Machine-learning estimates, not calculations

- AlAs, fluorine–sodium defect pair (F(As)–Na(Al)): ML-HSE06 hybrid DFT (remark: shallow levels aren't counted) charge-state transition level (-/2-) under the CBM 0.44 eV
- cubic diamond (C), boron–gallium defect pair (B(C)–Ga(C)): estimated HSE06 hybrid DFT E_bind (B(C)′ + Ga(C)^{•} ⇌ (B(C)-Ga(C))^{×}, > 0 is attractive) 2.36 eV
- β-Si3N4 (P63/m), Y on Si's site next to interstitial Cr: estimated HSE06 hybrid DFT (remark: shallow levels aren't counted) charge-state transition level (+/0) referenced to the VBM 2.21 eV
- ordered Hf0.5Zr0.5O2 (Pc), calcium–sulfur defect pair (Ca(Hf)–S(O)), chemically ordered alloy: surrogate HSE06 hybrid DFT (remark: shallow levels aren't counted) charge-state transition level (4+/2+) under the CBM 4.09 eV
- monoclinic HfO2 (P21/c), P on Hf's site next to Sr on Hf's site: ML-estimated HSE06 hybrid DFT (remark: shallow levels aren't counted) charge-state transition level (-/3-) referenced to the VBM 4.56 eV
- CuAu-I ordered InGaAs2 (P-4m2), B on In's site next to F on As's site, an ordered alloy: ML-estimated HSE06 hybrid DFT (remark: shallow levels aren't counted) charge-state transition level (2+/0) referenced to the VBM 0.5 eV
- SiO2 (P3221), chromium interstitial migration, α-quartz, 3+ charge state: ML-HSE06 hybrid DFT migration barrier 0.51 eV
- α-Al2O3 (R-3c), Sb on Al's site next to interstitial Al: surrogate HSE06 hybrid DFT (remark: shallow levels aren't counted) charge-state transition level (3+/+) referenced to the VBM 5.03 eV
- Ge, aluminum–nitrogen defect pair (Al(Ge)–N(i)): ML-estimated HSE06 hybrid DFT E_bind (Al(Ge)′ + N(i)^{•} ⇌ (Al(Ge)-N(i))^{×}, > 0 is attractive) 1.06 eV
- 2H-WSe2, phosphorus–silicon defect pair (P(Se)–Si(W)): ML-HSE06 hybrid DFT E_bind (P(Se)′ + Si(W)′′ ⇌ (P(Se)-Si(W))′′′, > 0 is attractive) -1.02 eV
- Al, V(Al)-mediated F(Al) diffusion: surrogate r2SCAN meta-GGA migration barrier 0.92 eV
- HfSiO4 (I41/amd), Ba on Hf's site next to F on O's site: ML-estimated HSE06 hybrid DFT (remark: shallow levels aren't counted) charge-state transition level (2+/+) referenced to the VBM 0.23 eV
- cubic Sc2O3 (Ia-3), Hf on Sc's site next to P on O's site: ML-estimated HSE06 hybrid DFT E_bind (neutral pair from neutral constituents, > 0 is attractive) 3.24 eV
- β-SiC, boron–indium defect pair (B(Si)–In(Si)): ML-HSE06 hybrid DFT E_bind (B(Si)^{×} + In(Si)^{×} ⇌ (B(Si)-In(Si))^{×}, > 0 is attractive) 0.8 eV
- InGaZnO4 (P2/m), iron–manganese defect pair (Fe(Zn)–Mn(Ga)), chemically ordered alloy: surrogate HSE06 hybrid DFT (remark: shallow levels aren't counted) charge-state transition level (2+/+) referenced to the VBM 0.83 eV
- LiTaO3 (R3c), hydrogen interstitial migration, rhombohedral, 1- charge state: ML-predicted r2SCAN meta-GGA migration barrier 0.71 eV
- AlN, iron–tantalum defect pair (Fe(Al)–Ta(Al)): surrogate HSE06 hybrid DFT E_bind (Fe(Al)′ + Ta(Al)^{•} ⇌ (Fe(Al)-Ta(Al))^{×}, > 0 is attractive) 1.1 eV
- MoS2 (P63/mmc), silver interstitial migration, bulk 2H, 2+ charge state: ML-estimated r2SCAN meta-GGA migration barrier 0.75 eV
- zinc-blende InP (F-43m), As on P's site next to Zn on In's site: estimated HSE06 hybrid DFT E_bind (As(P)^{×} + Zn(In)′ ⇌ (As(P)-Zn(In))′, > 0 is attractive) 0.06 eV
- cubic In2O3, beryllium–lithium defect pair (Be(In)–Li(In)): estimated HSE06 hybrid DFT (remark: shallow levels aren't counted) charge-state transition level (2+/+) referenced to the VBM 0.18 eV
- diamond cubic Si (Fd-3m), P on Si's site next to vanadium (V, which isn't a vacancy) on Si's site: estimated HSE06 hybrid DFT E_bind (P(Si)^{•} + vanadium(Si)^{×} ⇌ (P(Si)-vanadium(Si))^{•}, > 0 is attractive) 0.38 eV
- CaF2 (Fm-3m), beryllium–beryllium defect pair (Be(Ca)–Be(i)): ML-estimated HSE06 hybrid DFT (remark: shallow levels aren't counted) charge-state transition level (2+/0) under the CBM 3.22 eV
- MgO, carbon interstitial migration, 2- charge state: ML-predicted HSE06 hybrid DFT migration barrier 2.35 eV
- monoclinic ZrO2 (P21/c), molybdenum–phosphorus defect pair (Mo(Zr)–P(Zr)): estimated HSE06 hybrid DFT E_bind (Mo(Zr)^{×} + P(Zr)^{•} ⇌ (Mo(Zr)-P(Zr))^{•}, > 0 is attractive) 0.23 eV